Machine-learning estimates, not calculations

Crystal	Functional	Remark	W_sep [J m⁻²]
orthorhombic CsCuO(010) with an orthorhombic diniobium carbide (100) overlayer	ML-predicted r²SCAN+rVV10	this method failed a lab check: work of separation	1.48
rhodium silicide (001) (FeSi structure)/aluminum(111) interface	ML-predicted r²SCAN+rVV10	this method has passed no lab check, and failed one on pairs that react	2.55
rhombohedral zinc metagermanate (0001) with a hexagonal tungsten disulfide (0001) overlayer	ML-predicted r²SCAN+rVV10	-	0.45
xenotime terbium phosphate (100) with an α-Ga(111) overlayer	ML-predicted r²SCAN+rVV10	this method failed a lab check: work of separation	0.67
Pm-3m LuMg(111) on Cmcm ZrSi(010)	ML-predicted r²SCAN+rVV10	-	2.21
YB-terminated yttrium diboride (11−21) (aluminium diboride structure)/rhenium(0001) interface	ML-predicted r²SCAN+rVV10	this method has passed no lab check, and failed one on pairs that react	4.28
bcc sodium(110) with a C15 MgCu2(110) overlayer	ML-predicted r²SCAN+rVV10	-	1.32
CsCl-type thallium chloride (100) with a cubic copper niobium sulfide (100) overlayer	ML-predicted r²SCAN+rVV10	-	0.58
half-Heusler LiAlGe(110) with a trigonal BaMg2Sb2(0001) overlayer	ML-predicted r²SCAN+rVV10	-	0.89
tetragonal yttrium disilicide (103) with a tetragonal ditantalum boride (101) overlayer	ML-predicted r²SCAN+rVV10	-	3.89
orthorhombic scandium(III) telluride (001) with a rhombohedral barium titanate (11-20) overlayer	ML-predicted r²SCAN+rVV10	-	1.25
titanium dioxide (101) [I4_1/amd] with a cubic calcium oxide (100) overlayer	ML-predicted r²SCAN+rVV10	-	1.08
ε-GaSe(0001) with a cubic boron phosphide (110) overlayer	ML-predicted r²SCAN+rVV10	-	0.3
cubic carbon(110) with a bcc sodium(110) overlayer	ML-predicted r²SCAN+rVV10	this method failed a lab check: work of separation	1.59
tetragonal V8N(110) with a tetragonal PaAs2(001) overlayer	ML-predicted r²SCAN+rVV10	-	2.78
tetragonal copper tungsten sulfide (001) with a L12 VRh3(110) overlayer	ML-predicted r²SCAN+rVV10	this method failed a lab check: work of separation	1.87
hexagonal terbium(10-10) with a MAX-phase Ti2AlN(0001) overlayer	ML-predicted r²SCAN+rVV10	-	2.82
double perovskite tricalcium tungstate (001) with a tetragonal InPS4(100) overlayer	ML-predicted r²SCAN+rVV10	-	0.44
cubic sodium chloride (110) with a tetragonal trinickel phosphide (101) overlayer	ML-predicted r²SCAN+rVV10	this method failed a lab check: work of separation	0.69
orthorhombic Cu2SnTe3(010) with a hexagonal beryllium(0001) overlayer	ML-predicted r²SCAN+rVV10	-	0.98
cubic gallium arsenide (111)A with a β-YSF(0001) overlayer	ML-predicted r²SCAN+rVV10	-	0.89
monoclinic titanium trisulfide (101) with a cementite-type Cr3C(001) overlayer	ML-predicted r²SCAN+rVV10	this method failed a lab check: work of separation	3.93
Cmcm YGe3(010) on Pa-3 CuS2(100)	ML-predicted r²SCAN+rVV10	-	2.34
hexagonal ruthenium(10-10) with an orthorhombic yttrium monosilicide (111) overlayer	ML-predicted r²SCAN+rVV10	-	3.79